Machine-learning estimates, not calculations

Tb (10-10)/La2O2Te (101) interface | surrogate r2SCAN+rVV10 (remark: this method failed a lab check: work of separation) | work of separation 1.18 J/m²
VTc (110)/W2C (101) interface | surrogate r2SCAN+rVV10 | work of separation 5.01 J/m²